This document contains no calculations or measurements, only machine-learned estimates of what each named method would give. Some random noise has been added.

For reference, the surrogate HSE06 pair binding energy (energy of the isolated neutral defects minus that of the neutral pair) for SiGe, ordered as zinc blende (the real alloy is random) containing the Li interstitial and interstitial B as nearest neighbours is 1.3 eV.
The value we adopt for the surrogate HSE06 complex binding energy (sum of the two neutral formation energies minus that of the neutral pair) of one vanadium atom in an interstitial position and Fe substituting for Si on neighbouring sites in SiGe, ordered as zinc blende (the real alloy is random) is 2.5 eV.
For a single Cr atom replacing Ge with substitutional Ba on the Ge site as its nearest neighbour in Ge, the pair dissociation energy (energy needed to split the neutral pair into isolated neutral defects) at the surrogate HSE06 level of theory is 1.6 eV.
Our surrogate HSE06 estimate of the defect-pair binding energy for a defect pair in Si with interstitial S next to In on a host lattice site (remark: all defects neutral) is 0.85 eV.
